Predictions of a model fitted to DFT for known or invented materials:

| formula | space group | method | reflectance (dip in reflectance) [%] |
|---|---|---|---|
| Y3PdZn | P21/m | ML-r2SCAN meta-GGA | 38.7 |